| Crystal | Method | Remark | Schottky barrier Φn [eV] |
|---|---|---|---|
| Pt2Si(100)/SnO2(101) contact | ML-r2SCAN+rVV10 with HSE06 band edges | this method failed a lab check | 0.13 |